We used a machine-learned model to estimate what the named method would give for every value below; these are not calculations or measurements. Some random noise has been added.

For the Eb (neutral pair from neutral constituents, positive means attraction) of Se on Si's site next to interstitial N in diamond cubic Si (Fd-3m), ML-HSE yields 1.3 eV.
Note that the ML-HSE complex binding energy (positive = bound) for neutral pair from neutral constituents for interstitial Cl next to interstitial Ru in diamond cubic Si (Fd-3m) is 0.48 eV.
This section concerns interstitial zinc paired with niobium replacing germanium in zinc blende SiGe (ordered alloy), whose binding energy of the complex (neutral pair from neutral constituents, > 0 is attractive) in ML-HSE is about 1.1 eV.
Note that the ML-HSE cluster binding energy (isolated neutral vacancy and dopants minus the neutral cluster) for the vacancy-centred BiAl3V cluster in Si-I is about 5.41 eV.
For reference, the ML-HSE Eb (positive if bound) for neutral defects for N on Si's site next to Sb on Si's site in zinc-blende SiGe (F-43m, an ordered alloy) is about 0.6 eV.
System: Ru on Ge's site next to interstitial Ru in diamond-cubic Ge (Fd-3m); functional: ML-HSE; binding energy (positive if they attract) (between neutral defects): 1.29 eV.
Note that the ML-HSE interstitial trapping energy (energy before capture minus energy after, neutral charge states throughout) for the complex formed when an extra Ta atom between lattice sites joins a complex of one vacancy and two Se on adjoining lattice sites in diamond cubic Si (Fd-3m) is 2.0 eV.
The predicted capture energy (drop in energy on adding one neutral interstitial to the neutral cluster) for diamond cubic Si (Fd-3m) containing the Ta interstitial attached to the vacancy-centred N2V cluster, using ML-HSE, is 2.3 eV.
If ML-HSE is used for Ni on Si's site next to Y on Si's site in diamond cubic Si (Fd-3m), the resulting binding energy (positive if they attract) (between neutral defects) is about 1.6 eV.
For the defect in germanium made by adding the C interstitial to the vacancy-centred BiV cluster, ML-HSE gives the interstitial binding energy (relative to the existing neutral cluster and a distant neutral interstitial, positive if bound) as 3.6 eV.
The ML-HSE number for the binding energy E<sub>b</sub> (neutral pair from neutral constituents, positive means attraction) of the complex formed by H incorporated on the Si sublattice and As incorporated on the Si sublattice in zincblende GeSi (an ordered alloy) is 1.0 eV.
Checked the ML-HSE complex binding energy (energy cost of separating the pair) for neutral defects for the W–Ca complex (W_Si–Ca_Ge) in zincblende SiGe (modeled as an ordered alloy) and got about 2.2 eV.
[ML-HSE] The interstitial-to-cluster binding energy for a vacancy with three Se on neighbouring lattice sites in diamond cubic elemental silicon (Fd-3m, cubic) after capturing the Fe_i defect (remark: all defects neutral) is about 1.40 eV.
Result for elemental silicon-I containing the Ag interstitial attached to the vacancy-dopant cluster Sb4V (remark: all defects neutral), ML-HSE level, interstitial trapping energy: 1.9 eV.
[ML-HSE] The neutral-interstitial binding energy for a vacancy with four Mg on neighbouring lattice sites in germanium (Ge) with an interstitial Mo atom attached is 2.30 eV.
Method: ML-HSE; property: complex binding energy (neutral pair from neutral constituents, isolated defects minus complex); structure: Pd on Ge's site next to interstitial Zr in zinc-blende SiGe (F-43m, an ordered alloy); value: 2.0 eV.
In the case of a Nb–vacancy defect pair (Nbᵢ–V_Si) in Si-I, the association energy for neutral pair from neutral constituents (> 0 is attractive) from ML-HSE is 2.7 eV.
This section concerns a vacancy of Ge next to interstitial Zn in zinc-blende SiGe (F-43m, an ordered alloy), whose binding energy (positive if they attract) (between neutral defects) in ML-HSE is 3.99 eV.
